Surrogate-model predictions

| Compound | Case | Method | Binding energy (isolated defects minus complex) for Na_Hf[0] + Vac_O[2+] ⇌ (Na_Hf-Vac_O)[2+] [eV] |
|---|---|---|---|
| monoclinic HfO₂ | O vacancy defect neighboring a Na substitutional on Hf | ML-HSE06 | 1.06 |